Estimates, from a fitted model

Columns: ML-estimated formation enthalpy [eV/atom]; ML-estimated mean atomic volume [Å³]; ML-estimated polycrystalline Young's modulus [GPa]; ML-estimated shear modulus [GPa]
CsPS2Cl2 (space group Pnma) = -1.12, 30.6, 12.2, 4.80
Ni2CrSi = -0.37, 11.47, 170, 63
SbSe = -0.23, 27.4, 45.7, 18.5
HAu = 0.23, 11.77, 45.8, 16.8
Ca3HoP3 = -1.44, 23.8, 94, 39.0
tribarium dinitride (Ba3N2) (space group #62) = -0.67, 27.2, 36.8, 14.1
Rb8SiS6 = -1.33, 32.5, 20.6, 7.7
TlAg3Se2 (space group #12) = -0.20, 22.9, 31.2, 11.7